Estimated by a model fitted to DFT

estimated r²SCAN+rVV10 run on NiO(100) [Fm-3m]/BaAgP(10-12) [P6_3/mmc] stack finished: work of separation = 0.82 J m-2
estimated r²SCAN+rVV10 run on Fm-3m Pt(111) on P63/mmc Zr(10-10) finished: work of separation = 5.73 J m-2
estimated r²SCAN+rVV10 run on Pd13Te3(111) [Fd-3m]/NiAl(110) [Pm-3m] stack finished: work of separation = 3.15 J m-2
estimated r²SCAN+rVV10 run on TiTe2(0001) [P-3m1]/RhSi(110) [P2_13] stack finished: work of separation = 0.67 J m-2
estimated r²SCAN+rVV10 run on MoC(11-20) [P-6m2]/Pb(111) [Fm-3m] stack finished: work of separation = 2.03 J m-2
estimated r²SCAN+rVV10 run on I41/a BaMoO4(001) on P-4m2 InGaAs2(001) [zincblende (100)] finished: work of separation = 0.74 J m-2
estimated r²SCAN+rVV10 run on P21/m NbSe3(001) on Pm-3m FeNi3(110) finished: work of separation = 2.51 J m-2
estimated r²SCAN+rVV10 run on P63/mmc Ti2GaN(0001) on I-4 BAsO4(100) (remark: this method failed a lab check: work of separation) finished: work of separation = 3.98 J m-2